Neural-network predictions for known or invented materials

Lu2Bi2MoWO12 (P21) was studied in ML-r2SCAN meta-GGA, where its predicted band-gap energy equals 2.69 eV. Pd_Sc in Sc2O2S (P63/mmc) was studied in ML-r2SCAN with HSE06 band edges (remark: further charges may be stable), where its (0/-) defect level above the top of the valence band equals 1.01 eV. Na2CeAgB3S8 (P-1) was studied in ML-r2SCAN meta-GGA, where its electronic contribution to the dielectric constant from r2SCAN equals 5.93. Within ML-r2SCAN meta-GGA, Ca4IrAu (C2/c) is found to have a plasma energy of 2.57 eV. La5TeV4 (Immm) was studied in ML-r2SCAN meta-GGA, where its enthalpy of formation equals -0.17 eV per atom. Within ML-r2SCAN+rVV10, YRhBi3 (Pmn21) is found to have an enthalpy of formation of -0.50 eV per atom. Within ML-HSE06 hybrid DFT, Ag24(NO4)(PO4)7 (I23) is found to have a predicted band-gap energy of 1.35 eV. Within ML-r2SCAN+U, Ag4CrCu3O12 (Ibam) (remark: without LO-TO splitting) is found to have a highest Γ-point phonon frequency of 675 cm⁻¹. Within ML-HSE06 with spin–orbit coupling, Ge/Al0.4375Ga0.5625As0.375P0.625 on Ge(110) (remark: this method failed a lab check) is found to have an E_v(Ge) - E_v(Al0.4375Ga0.5625As0.375P0.625) of 1.08 eV. LiGeSeS (C2/m) was studied in ML-r2SCAN meta-GGA, where its electronic contribution to the dielectric constant from r2SCAN equals 5.83. Within ML-r2SCAN+U, Ti2V3S3O12 (R3) (remark: without LO-TO splitting) is found to have a highest Γ-point phonon frequency of 954 cm⁻¹. Within ML-r2SCAN meta-GGA, amorphous Sr61Si33Hf6 oxide (remark: a learned potential made the glass) is found to have a static relative permittivity of 11.1. Within ML-r2SCAN+rVV10, the (10-2) surface of Sr6Sn3Ge3Te4O8 (P21/c) is found to have a surface energy of 0.65 J m⁻². Within an ML model of a dielectric-dependent hybrid with spin–orbit coupling, a β-Ga2O3/β-Al0.75In0.5Ga0.75O3 heterostructure on a (010) β-Al0.5In0.25Ga1.25O3 substrate (remark: this method failed a lab check) is found to have an E_c(β-Al0.75In0.5Ga0.75O3) - E_c(β-Ga2O3) of -0.01 eV. Within ML-r2SCAN with HSE06 band edges, OsO2/ZnS(001) (remark: this method failed a lab check) is found to have a Φ_Bn of 2.02 eV. Within ML-HSE06 hybrid DFT, MnZn2PdF8 (Pm) is found to have a predicted band-gap energy of 2.67 eV. amorphous GaON (41.5 at.% Ga, 50.9 at.% O and 7.6 at.% N) was studied in ML-HSE06 hybrid DFT (remark: a learned potential made the glass), where its predicted bandgap with tail states equals 3.51 eV. YPa2ZnGeW2O14 (P21/c) was studied in ML-HSE06 hybrid DFT (remark: without LO-TO splitting), where its highest Γ-point phonon frequency equals 864 cm⁻¹. Within ML-r2SCAN with HSE06's shift, amorphous Se-Sb-S (39 at.% Sb and 15 at.% S, balance Se) (remark: a learned potential made the glass; this method failed a lab check) is found to have a predicted Tauc gap of 1.46 eV. Within ML-r2SCAN meta-GGA, LaCu (Cmcm) is found to have a shear modulus G of 11.1 GPa. a (111)-oriented spinel CoRh2O4 surface was studied in ML-r2SCAN meta-GGA, where its ionisation energy equals 4.35 eV. the cubic BAs(110)/cubic Si(100) interface, lattice match 2 was studied in ML-r2SCAN+rVV10 with HSE06 band edges, where its E_v(BAs) - E_v(Si) equals -0.03 eV. Within ML-HSE06 hybrid DFT, amorphous TaTiON (30.7 at.% Ta, 1.3 at.% Ti, 45.6 at.% O and 22.5 at.% N) (remark: a learned potential made the glass) is found to have a predicted bandgap with tail states of 3.17 eV. a Ga3Fe/HfSiO4 stack was studied in ML-r2SCAN meta-GGA (remark: a learned potential made the glass), where its work of adhesion W_ad for rigid separation equals 0.42 J m⁻². Within ML-r2SCAN+rVV10, a (20-1)-oriented Hg2Ge2As3Sb surface (C2) is found to have a surface energy of 0.55 J m⁻². Within ML-r2SCAN with HSE06 band edges, Vac_Ca in Ca27Po2S25 (Immm) (remark: further charges may be stable) is found to have a (0/-) defect level above the top of the valence band of 0.34 eV. Within ML-r2SCAN meta-GGA, Ca3In3RhO8 (R-3m) is found to have a predicted band-gap energy of 0.84 eV. Rb2NaScCl6 (Fm-3m) was studied in ML-r2SCAN+rVV10, where its predicted band-gap energy equals 4.46 eV. Be2AuGaS4 (I-42m) was studied in ML-r2SCAN meta-GGA, where its predicted band-gap energy equals 2.33 eV. Within ML-r2SCAN meta-GGA, a Hf3Mo/HfO2 stack (remark: a learned potential made the glass) is found to have a work of adhesion W_ad for rigid separation of 3.74 J m⁻². Within ML-r2SCAN meta-GGA, Ca4Ti9Ni2O24 (I-4m2) is found to have a direction-averaged phonon thermal conductivity of the isotopically pure crystal at 300 K from the Boltzmann transport equation with r2SCAN of 3.02 W/m·K. Within ML-r2SCAN+rVV10, amorphous SiZrON (33.9 at.% Si, 5.5 at.% Zr, 24.2 at.% O and 36.4 at.% N) (remark: a learned potential made the glass) is found to have a formation energy relative to the pure elements of -1.83 eV per atom.